Crystal; Space group; Theory; Result
ZrO2(110) slab; Pa-3, no. 205; ML-r2SCAN meta-GGA; occupied surface-state energy relative to the VBM 0.35 eV
Sr2Zn(VO4)2; P-3m1, no. 164; ML-r2SCAN and HSE06; ωLO,max 971 cm⁻¹